{"compound": "Hf₃CoAu", "space_group": "C2/m", "method": "ML-r2SCAN", "reflectance at 633 nm [%]": 55}
{"compound": "HfZrTa7Zn7Cu7", "space_group": "P4/mmm", "method": "ML-r2SCAN", "reflectance at 633 nm [%]": 58}
{"compound": "AuBi₂S", "space_group": "R3̄m", "method": "ML-r2SCAN", "reflectance at 633 nm [%]": 70}
{"compound": "Pd3PtIr12", "space_group": "P4/mmm", "method": "ML-r2SCAN", "reflectance at 633 nm [%]": 79}
{"compound": "CaY₃Ni₈", "space_group": "R3m", "method": "ML-r2SCAN", "reflectance at 633 nm [%]": 62}
{"compound": "Sr₃Sn₂Bi₄", "space_group": "C2/c", "method": "ML-r2SCAN+rVV10", "reflectance at 633 nm [%]": 46}
{"compound": "Mo₄IrSe₂", "space_group": "R3̄m", "method": "ML-r2SCAN", "reflectance at 633 nm [%]": 52}
{"compound": "Ca₆Mg₆Zn₃GaPt₂", "space_group": "P6̄2m", "method": "ML-r2SCAN", "reflectance at 633 nm [%]": 71}
{"compound": "SrPdZn₁₁", "space_group": "C2/m", "method": "ML-r2SCAN", "reflectance at 633 nm [%]": 72}
{"compound": "Ti₂WNi", "space_group": "Fm3̄m", "method": "ML-r2SCAN", "reflectance at 633 nm [%]": 61}
{"compound": "V₂MoRh₃", "space_group": "P4/mmm", "method": "ML-r2SCAN", "reflectance at 633 nm [%]": 66}
{"compound": "BaZn₂Sn", "space_group": "Pnma", "method": "ML-r2SCAN", "reflectance at 633 nm [%]": 55}
{"compound": "Ta2Nb5Pd2", "space_group": "P-1", "method": "ML-r2SCAN", "reflectance at 633 nm [%]": 66}
{"compound": "Ba₂Fe₁₂Zn₇", "space_group": "P6̄", "method": "ML-r2SCAN", "reflectance at 633 nm [%]": 58}
{"compound": "MgCoK₂", "space_group": "Amm2", "method": "ML-r2SCAN", "reflectance at 633 nm [%]": 51}
{"compound": "Sc₂SbS", "space_group": "P6₃/mmc", "method": "ML-r2SCAN", "reflectance at 633 nm [%]": 43}
{"compound": "AuMgGa₂Pd", "space_group": "I4̄m2", "method": "ML-r2SCAN", "reflectance at 633 nm [%]": 70}
{"compound": "Ba₄In₉Ga₃Cu₈", "space_group": "P3̄m1", "method": "ML-r2SCAN", "reflectance at 633 nm [%]": 66}
{"compound": "TmSc2Sn3Ge5", "space_group": "I-4", "method": "ML-r2SCAN", "reflectance at 633 nm [%]": 62}
{"compound": "HfPt5", "space_group": "P6/mmm", "method": "ML-r2SCAN", "reflectance at 633 nm [%]": 60}
{"compound": "DyN₂Cu₉", "space_group": "P6₃/mmc", "method": "ML-r2SCAN", "reflectance at 633 nm [%]": 50}
{"compound": "Sc₆InBi₂", "space_group": "P6̄2m", "method": "ML-r2SCAN", "reflectance at 633 nm [%]": 48}
{"compound": "Ca₃ZnPt₂Rh₁₀", "space_group": "C2/m", "method": "ML-r2SCAN", "reflectance at 633 nm [%]": 69}
{"compound": "CSb", "space_group": "Pmmn", "method": "ML-r2SCAN+rVV10", "reflectance at 633 nm [%]": 40}
{"compound": "Ni₄Ir₂GaSi", "space_group": "P4̄m2", "method": "ML-r2SCAN", "reflectance at 633 nm [%]": 62}
{"compound": "Ta₂Mn₂Al₄Pd₁₀Pt", "space_group": "R3̄m", "method": "ML-r2SCAN", "reflectance at 633 nm [%]": 54}
{"compound": "Mn₂Zn₃Sb₄", "space_group": "Pm", "method": "ML-r2SCAN", "reflectance at 633 nm [%]": 56}
{"compound": "Cr₂ZrSbO₈", "space_group": "Cmmm", "method": "ML-r2SCAN+U", "reflectance at 633 nm [%]": 13}
{"compound": "PtSb₂S₄", "space_group": "I4cm", "method": "ML-r2SCAN+rVV10", "reflectance at 633 nm [%]": 39}
{"compound": "Ti₂Rh₉Zn", "space_group": "P4/mmm", "method": "ML-r2SCAN", "reflectance at 633 nm [%]": 69}
{"compound": "Fe₂Co₂Ge₃Pd₁₀Pt", "space_group": "P1", "method": "ML-r2SCAN", "reflectance at 633 nm [%]": 61}
{"compound": "La₄Sb₃P", "space_group": "Cmmm", "method": "ML-r2SCAN+rVV10", "reflectance at 633 nm [%]": 34}